Surrogate-model predictions

According to estimated HSE06, substitutional Si on the O site as a nearest neighbour of the Fe interstitial in HfZrO4 (space group Pc) (an ordered alloy) has a binding energy of the neutral pair of 1.64 eV.